Learned estimates of DFT results for real and hypothetical materials (not calculations)

| Crystal | Space group | Functional | Direct absorption coefficient at 589 nm [per μm] |
|---|---|---|---|
| AuBaS3Y | P21/m, No. 11 | ML-r2SCAN shifted to the HSE06 gap | 3.1 |